These calculated values have been blurred a little, so none is exact

When a missing gallium atom adjacent to a zinc atom occupying a gallium lattice site in beta-gallium oxide in C2/m is calculated with approximate HSE06 hybrid DFT (remark: Zn_Ga–v_Ga(+1) can rearrange into a lower defect; the host may rearrange around Zn_Ga–v_Ga(+1); Zn_Ga–v_Ga can rearrange into a lower defect), the donor level (1+/0) above Ev is 1.59 eV.
We ran approximate r2SCAN meta-GGA on Cr_{i} diffusion in zirconia in P2_1/c (monoclinic, q = +3, unpaired electrons: 3) and found that its migration energy along [1 0 1] is 2.34 eV.
We ran approximate HSE06 hybrid DFT on Cl on O's site next to a vacancy of Al in alpha-Al2O3 in R-3c (remark: Cl_O–v_Al can rearrange into a lower defect; v_Al can rearrange into a lower defect) and found that its association energy for EF = Ev + Eg/2 (> 0 is attractive) is 2.65 eV.
When a missing oxygen atom adjacent to a calcium atom occupying a hafnium lattice site in monoclinic hafnium oxide is calculated with approximate HSE06 hybrid DFT (remark: the host may rearrange around Ca_Hf–v_O(+2); a lower state of Ca_Hf–v_O(+2) may be missing), the transition level (2+/0) above Ev is 0.96 eV.
We ran approximate HSE06 hybrid DFT on a carbon atom occupying an oxygen lattice site adjacent to a boron atom occupying a silicon lattice site in α-quartz silica in P3_221 and found that its acceptor level (0/1-) above Ev is 5.15 eV.
We ran approximate r2SCAN meta-GGA on La_{i} diffusion in tungsten disulfide in P6_3/mmc (bulk 2H, q = +3) (remark: r2SCAN's barrier changed by -0.44 eV from the smaller supercell to the larger, so it may not be converged in the cell's size) and found that its migration energy in the (0 0 1) plane is 1.51 eV.
We ran approximate HSE06 hybrid DFT on a niobium atom occupying a titanium lattice site adjacent to an aluminum atom occupying a titanium lattice site in anatase titanium dioxide (remark: the host may rearrange around Al_Ti–Nb_Ti(+2); the host may rearrange around Al_Ti(+1)) and found that its association energy for Al_{Ti}^{1+} + Nb_{Ti}^{1+} ⇌ (Al_{Ti}-Nb_{Ti})^{2+} (> 0 is attractive) is 0.15 eV.
When a phosphorus atom occupying a nitrogen lattice site adjacent to a phosphorus atom occupying a nitrogen lattice site in gallium nitride is calculated with approximate HSE06 hybrid DFT, the association energy for neutral pair from neutral constituents (> 0 is attractive) is 0.5 eV.